Task: estimate the ML-r2SCAN result for CaCuMg3 (Cmmm, orthorhombic).
Answer: E_coh 2.31 eV per atom

Q: What does ML-r2SCAN give for B2Cr5Si (I4/mcm, tetragonal)?
A: The E_coh is 4.65 eV per atom.

Task: estimate the ML-r²SCAN+rVV10 result for Bi4In3 (P-43m, cubic).
Answer: E_coh 2.49 eV per atom

Q: What does ML-r2SCAN give for Fe14GeY6Zn3 (P63/mmc, hexagonal)?
A: The E_coh is 4.19 eV per atom.